# Neural-network predictions for materials that may not exist

| Crystal | Space group | Method | Bulk modulus B_0 [GPa] |
|---|---|---|---|
| BaSrCdAs2 | No. 36 | ML-r2SCAN+rVV10 | 43.3 |
| MgAl | No. 123 | ML-r2SCAN+rVV10 | 60 |
| ScMoAg | Cmcm | ML-DFT-r2SCAN | 119 |
| WRe2Ga3Si3 | No. 59 | ML-DFT-r2SCAN | 218 |
| CsMgNbO4 | F-43m | ML-r2SCAN+U | 60 |
| Ge2TeS3 | No. 82 | ML-DFT-r2SCAN | 19.5 |
| Sr2Cu4AlSi3 | No. 115 | ML-DFT-r2SCAN | 86 |
| SiMoO4 | No. 109 | ML-r2SCAN+U | 274 |